Estimated by a model fitted to DFT

[ML-predicted r²SCAN+rVV10] R32 Ga7Te10(01-12) on Fm-3m K2SnCl6(110): work of interfacial separation = 0.3 J m⁻²
[ML-predicted r²SCAN+rVV10] F-43m NiMnSb(111) on I-4 BAsO4(100) (remark: this method failed a lab check: work of separation): work of interfacial separation = 1.8 J m⁻²
[ML-predicted r²SCAN+rVV10] β-Ba2TiO4(10-1) with a cubic LaRu2(110) overlayer (remark: this method failed a lab check: work of separation): work of interfacial separation = 1.6 J m⁻²
[ML-predicted r²SCAN+rVV10] cubic V3Ge(110) with a CrB-type NiB(110) overlayer: work of interfacial separation = 5.2 J m⁻²
[ML-predicted r²SCAN+rVV10] cubic SnF3(111) with a 4H SiC(0001)A overlayer: work of interfacial separation = 2.6 J m⁻²
[ML-predicted r²SCAN+rVV10] Pm-3m VTc(111) on P-3m1 CaMg2Bi2(0001) (remark: this method failed a lab check: work of separation): work of interfacial separation = 2.3 J m⁻²
[ML-predicted r²SCAN+rVV10] monoclinic V2Se9(110) with a hexagonal MoC(10-10) overlayer (remark: this method failed a lab check: work of separation): work of interfacial separation = 1.3 J m⁻²
[ML-predicted r²SCAN+rVV10] tetragonal WSi2(001) with a CsCl-type TbZn(100) overlayer: work of interfacial separation = 3.5 J m⁻²
[ML-predicted r²SCAN+rVV10] rhombohedral AlF3(10-14) with an orthorhombic ScAlN2(110) [wurtzite (10-10)] overlayer: work of interfacial separation = 2.4 J m⁻²
[ML-predicted r²SCAN+rVV10] Pmc21 AlInN2(010) [wurtzite (10-10)] on Pnma SrCO3(101): work of interfacial separation = 0.8 J m⁻²
[ML-predicted r²SCAN+rVV10] monoclinic ZrO2(110) with a rock-salt HoN(100) overlayer: work of interfacial separation = 1.4 J m⁻²
[ML-predicted r²SCAN+rVV10] cubic MgRh2O4(110) with a cubic TiRu(110) overlayer (remark: this method failed a lab check: work of separation): work of interfacial separation = 4.8 J m⁻²
[ML-predicted r²SCAN+rVV10] orthorhombic KO(111) with a rhombohedral MgB9N(0001) overlayer: work of interfacial separation = 0.4 J m⁻²
[ML-predicted r²SCAN+rVV10] orthorhombic GaO2H(100) with a tetragonal GeO2(100) overlayer: work of interfacial separation = 2 J m⁻²
[ML-predicted r²SCAN+rVV10] cubic GaSb(100) with a C15 NdMg2(100) overlayer (remark: this method failed a lab check: work of separation): work of interfacial separation = 2.3 J m⁻²
[ML-predicted r²SCAN+rVV10] cubic SrO(100) with a tetragonal Nb5Te4(110) overlayer (remark: this method failed a lab check: work of separation): work of interfacial separation = 0.4 J m⁻²